Machine-learning estimates for real and hypothetical materials (not simulated directly).

With ML-r²SCAN, we obtain for tetragonal Na2Ca4Ga2GeS9 (I-42m) a low-frequency dielectric constant of 19.7.